triclinic ReHf3SiN3 in P1, No. 1
functional: ML-HSE06 hybrid DFT
predicted band gap: 0.00 eV

Be(0001) on ScB2(10−11) (aluminium diboride structure)
functional: ML-r2SCAN+rVV10
remark: this method failed a lab check
interfacial cleavage energy: 2.87 J/m2